Machine-learning estimates, not calculations

Within ML-HSE06, bromine hopping via vacancies in Ge (space group Fd-3m) (diamond-cubic, on Ge's site, paired with a vacancy of Ge, charge +1) is found to have a migration barrier of 1.61 eV.

Within estimated r2SCAN, the +5 state of Ta on interstitial sites in Sc2O3 (bixbyite) is found to have a migration barrier of 2.31 eV.

Within estimated r2SCAN, Zr on the Be site paired with a Be vacancy with charge 0 in BeO (wurtzite) is found to have a hopping barrier for long-range diffusion of 2.43 eV.

Within estimated HSE06, the -2 state of N on Si moving with a neighbouring V_Si in silicon is found to have an energy barrier for diffusion (excluding formation) of 2.81 eV.

Within estimated HSE06, the -3 state of B(Al) diffusing via V(Al) in AlAs (zinc-blende) is found to have a diffusion barrier of 2.3 eV.

Y_Si bound to a nearest-neighbour Si vacancy with charge +3 in SiC (space group F-43m) (3C) was studied in ML-estimated r2SCAN, where its migration barrier equals 5.64 eV.

Within estimated r2SCAN, interstitially diffusing P in charge state +3 in In2O3 (space group Ia-3) (bixbyite) is found to have a rate-limiting migration barrier of 1.63 eV.

The Zr interstitial [+2] in BAs (space group F-43m) (zinc-blende) was studied in estimated r2SCAN, where its long-range migration barrier equals 2.33 eV.